Estimates, from a fitted model

Table. ML-estimated high-frequency dielectric constant.
La2GaTaO7 | 4.4
Rb2Bi2Br7Cl | 4.1
Hg0.4TeZn0.6 | 9
Fe0.3Tl0.7Bi2S4 | 12
Pb1.83Mg0.1Nb1.9O6.39 | 5.8
Ti2Cu2Ag3AsO10 | 4.9
Li2Sb2SeS3 | 10
Sn3(BiO3)4 | 5.0
BaCo3P2O9 | 3.1
Fe0.9Cu0.1Yb2S4 | 6.8
Rb2MgSnSe4 | 4.5
Mg2InPN4 | 4.4
YAgS2 | 6.1
Sr2Mg2Fe12O22 | 4.8
TlNdTb9Cr3Se20 | 9
NdAsPt3O10 | 5.3
Cs9RbCo3Br16 | 2.8
CdAg2SnS4 | 6.1
Al0.52In0.48N | 5.0
Sc6V3Ge2C6S22 | 5.9
Cu2SiTeSe3 | 10
CeInTe3 | 11
Si3(GaO3)4 | 2.9
Rb2Ge2O3 (R-3m, No. 166) | 4.1